| crystal | symmetry | functional | phonon free energy Fph(600 K) [meV/atom] |
|---|---|---|---|
| Mo3B2 | P4/mbm | ML-r²SCAN | -52 |